Machine-learning estimates, not calculations

At the surrogate HSE06 level, a Na–Zr defect pair (Na$_{Al}$–Zr$_{Al}$) in zinc-blende AlAs shows a binding energy (positive if they attract) (Na_Al(-1) + Zr_Al(+1) → Na_Al–Zr_Al(0)) of 0.5 eV. According to estimated HSE06, an Y–vacancy defect pair (Y$_{Ga}$–V$_{N}$) in alpha-GaN has a binding energy (positive if they attract) (between neutral defects) of 0.85 eV.